Estimated by a model fitted to DFT

4H-SiC, substitutional Bi on the Si site immediately neighbouring Al at a site normally held by C by ML-HSE06 (remark: shallow levels aren't counted) => ε(0/-2) referenced to the valence band edge 2.94 eV
polar orthorhombic HfO2 (Pca21), complex of a W atom occupying a Hf site and an extra, interstitial H atom by ML-HSE06 (remark: shallow levels aren't counted) => +3/+2 level relative to the VBM 2.91 eV
θ-Al2O3, V_Al vacancy beside a Sn_Al substitution by surrogate HSE06 (remark: shallow levels aren't counted) => thermodynamic charge transition level (-2/-4) from the valence band 6.26 eV
alpha-quartz SiO2, Ge_Si-P_Si pair by surrogate HSE06 (remark: shallow levels aren't counted) => ε(+1/-1) − E_V 5.52 eV
wurtzite GaN, nearest-neighbor pair of P substituting for Ga and Hf at a Ga site by ML-predicted HSE06 (remark: shallow levels aren't counted) => position of the +3/+1 level above the VBM 2.33 eV
Hf0.5Zr0.5O2 in hafnia's polar orthorhombic form, with Hf and Zr in alternate (001) planes, In on Zr's site next to Na on Hf's site by surrogate HSE06 (remark: shallow levels aren't counted) => thermodynamic -1/-2 level above the valence band 1.29 eV
zinc-blende GaAs, nearest-neighbour configuration of W occupying one Ga site and a vacancy on the As sublattice by ML-predicted HSE06 (remark: shallow levels aren't counted) => thermodynamic charge transition level (+1/0) from the valence band 0.61 eV
β-Si3N4 (P63/m), nearest-neighbour configuration of Ta occupying one Si site and the Al-on-Si substitution by ML-HSE06 (remark: shallow levels aren't counted) => transition level above valence band (+1/0) 0.06 eV